A fitted model's guesses for possibly hypothetical materials:

We ran ML-r2SCAN+rVV10 on an orthorhombic MgSiN2(100)/tetragonal SnO2(100) stack (remark: this method failed a lab check) and found that its work of separation W_sep is 2.6 J/m^2.
We ran ML-r²SCAN on SrGe2O5 (space group Pbam) (temperature: 300) and found that its mean κ_lat at 300 K with no phonon–isotope scattering (r2SCAN phonon BTE) is 10 W m⁻¹ K⁻¹.
We ran ML-r²SCAN on AgAsRa (space group P-62m) and found that its estimated E_gap is 0.1 eV.
When Ir2Zn3Zr3 (space group Cmmm) is calculated with ML-r²SCAN, the enthalpy of formation is -0.6 eV atom⁻¹.
We ran ML-r²SCAN on V2Mo3O14 (space group C2) (at 300 K) and found that its isotopically pure lattice thermal conductivity is 2.0 W m⁻¹ K⁻¹.
When NaAcOI2 (space group P4/nmm) is calculated with ML-HSE, the estimated E_gap is 4.4 eV.
When As_Se in GeLiSe2 (space group P-1) (at the chemical potential limit most favorable to the defect) is calculated with ML-r2SCAN with HSE06 band edges (remark: further charges may be stable), the formation energy with the Fermi level at midgap is 0.8 eV.
When Cu2KS3 (space group P21/c) is calculated with ML-r²SCAN, the CBM effective mass is 1.7 m_0.
When ScIn3 on an O-terminated diamond(111) substrate is calculated with ML-r2SCAN with HSE06 band edges (remark: this method failed a lab check), the electron injection barrier is 4.1 eV.
We ran ML-r2SCAN+rVV10 on amorphous boron-tellurium-selenium (6 at.% B, 49 at.% Te and 45 at.% Se) (remark: a learned potential made the glass) and found that its mass density (ρ) is 5.0 g/cm³.
We ran ML-HSE06 + SOC on the ZnMgS (62.5% Zn)/ZnSTe (56.25% Te) heterojunction, pseudomorphic on InP(001) (remark: this method failed a lab check) and found that its valence-band offset (Zn0.625Mg0.375S minus ZnS0.4375Te0.5625) is -1.2 eV.
We ran ML-r²SCAN on neutral V_Pt in Os5Pt3 (space group Pmm2) (in the platinum-rich limit) and found that its E_form is 1.6 eV.